Approximate values from a learned model for materials that may not exist (not first-principles results).

[ML-HSE06] scandium(III) sulfate (0001) surface (space group R-3), from the bulk band edges: ionization energy = 9.37 eV
[ML-r2SCAN] Ca2Cd2Ag3As3O13 (space group P-3m1): electronic permittivity = 3.75
[ML-HSE06 with spin–orbit coupling] MgS/Si1−xGex (x = 0.0625) heterojunction on GaAs(001) (remark: this method failed a lab check): hole barrier from the first layer into the second = -2.19 eV
[ML-r2SCAN+U] La2FeO4 (space group P42/ncm), neutral O vacancy, O-rich: formation energy = 5.56 eV
[ML-r2SCAN with hybrid band edges] amorphous Si1O0.8N0.8 on monolayer WSe2 (remark: a learned potential made the glass; this method failed a lab check): electron barrier = 1.75 eV
[ML-r2SCAN with HSE06 band edges] MgAu on InAs(110) (remark: this method failed a lab check): electron barrier = -0.41 eV
[ML-r2SCAN] amorphous Al55Se45 oxynitride with 37% N (remark: a learned potential made the glass): formation energy = -1.84 eV/atom
[ML-r2SCAN+rVV10] Mg2SbSe6 (space group C2/c), (110) surface: surface energy = 0.31 J/m²
[ML-r2SCAN+rVV10] Ga6Al7Sb13 (space group R3), (0001) surface, from the bulk band edges: ionization energy = 4.75 eV
[ML-r2SCAN] ZrNi2Ga contact to InP(110): interface energy = 0.05 J/m²
[ML-r2SCAN] a-Si0.67Ti0.33O1.24N0.507 (remark: a learned potential made the glass): formation energy = -2.33 eV/atom
[ML-r2SCAN] Y2CTe (space group P63/mmc): bulk modulus = 91 GPa
[ML-r2SCAN] amorphous Ge90La10 oxynitride with 40% N (remark: a learned potential made the glass): estimated gap with tail states = 2.61 eV
[ML-HSE06 on a learned potential's paths] Ga32Sb4AsP27 (space group P-4m2), V_Ga migration, ion charge: 3, path: the easiest: migration barrier = 2.00 eV
[ML-r2SCAN+rVV10] La6PH19C6O4 (space group P2_1/c): formation energy = -1.00 eV per atom
[ML-HSE06 with spin–orbit coupling] AlSb/AlxGa1−xSb (x = 0.625) heterojunction on In0.25Al0.75Sb(110) (remark: this method failed a lab check): electron barrier from the first layer into the second = -0.20 eV
[ML-r2SCAN+rVV10] Mo-terminated Mo3Si(001) covered by TiN(001) (remark: this method failed a lab check): work of separation = 2.33 J/m²
[ML-r2SCAN+rVV10] Mn2NiTe4 (2L) (remark: this method failed a lab check): work of separation = 0.499 J/m²
[ML-r2SCAN+rVV10] ordered La3SbSe1.5S0.5 (20-1) surface (space group C2/m): surface energy = 0.91 J/m²
[ML-r2SCAN] ZnV2O6 (space group Pbcn), (010) surface: ionization energy = 8.49 eV
[ML-r2SCAN] Ho5RhAu9 (space group I4mm): plasma frequency = 3.47 eV
[ML-r2SCAN] SrIrTe3 (space group Pca21): shear modulus = 23.3 GPa
[ML-r2SCAN+rVV10] Mn2Sc2Se5 (space group P2_1): estimated band gap = 1.07 eV
[ML-r2SCAN+rVV10] PbWO4(101) covered by Cu(001) (remark: this method failed a lab check): work of separation = 0.68 J/m²